Surrogate-model predictions

ML-r2SCAN+rVV10 gives I4/m Nb5Se4(110) on P63/mmc InGaO3(10-12) (remark: this method failed a lab check: work of separation) an interface separation energy of 1.52 J m-2.